Formula	Space group	Case	Theory	Remark	Result
Fe$_{3}$GeN	I4/mcm	(1 0 1) slab	ML-r²SCAN	-	surface energy 1.28 J/m²
Sr$_{2}$FeTaO$_{6}$	Fm$\bar{3}$m	-	ML-HSE	-	electronic permittivity 4.53
a-Al$_{0.74}$B$_{0.26}$O$_{0.475}$N$_{0.683}$	-	-	ML-r2SCAN+rVV10	a learned potential made the glass	formation energy -1.93 eV/atom
UPS	P4/nmm	(0 0 1) slab	ML-GGA-PBEsol	-	work function 4.63 eV
Sc$_{3}$Pt$_{4}$Si$_{4}$	Immm	-	ML-r2SCAN+rVV10	-	estimated band gap 0.00 eV
YPd4Au	F-43m	-	ML-r²SCAN	-	estimated band gap 0.00 eV
RbSmTe$_{2}$	R$\bar{3}$m	-	ML-r2SCAN+rVV10	4f levels left out	estimated band gap 1.56 eV
H$_{30}$C$_{23}$O$_{8}$	P2$_{1}$/m	-	ML-r2SCAN+rVV10	-	formation energy -0.31 eV per atom
I41md TaP(101) on Fd-3m Ge(100)	-	-	ML-r2SCAN+rVV10 with HSE06 band edges	this method failed a lab check	electron barrier 0.61 eV
BaAg$_{2}$Pb$_{2}$	I4/mmm	-	ML-r²SCAN	-	resistivity at 300 K 28.3 μΩ cm
Ti$_{7}$Al$_{16}$Zn$_{8}$GeO$_{48}$	P2$_{1}$/m	-	ML-r2SCAN+rVV10	-	formation energy -2.99 eV per atom
AlP/Ga$_{0.5}$Al$_{0.5}$As heterojunction on a (110) InP substrate	-	-	ML-HSE06 + spin-orbit coupling	this method failed a lab check	hole barrier from the first layer into the second -0.55 eV